crystal & symmetry & system & theory & remark & result \\
\hline
rock-salt HoAs(100)/cubic GaN(110) interface & - & - & ML-r2SCAN+rVV10 & this method failed a lab check & ideal work of separation (W$_{sep}$) 1.16 J/m^2 \\
Ga$_{2}$Ge$_{2}$O$_{7}$ & C2/c, no. 15 & O interstitial (O$_{i}$) & ML-HSE06 & further charges may be stable & (0/+1) level relative to the valence band maximum 1.78 eV \\
orthorhombic LaAsTe(001)/tetragonal SnO$_{2}$(100) interface, coincidence cell 2 & - & - & ML-r2SCAN+rVV10 & this method failed a lab check & ideal work of separation (W$_{sep}$) 1.21 J/m^2 \\
hexagonal Zr(0001)/orthorhombic Ge$_{2}$ON$_{2}$(100) interface & - & - & ML-r2SCAN+rVV10 with HSE06 band edges & this method failed a lab check & E$_{c}$ − E$_{F}$ at the interface 1.07 eV \\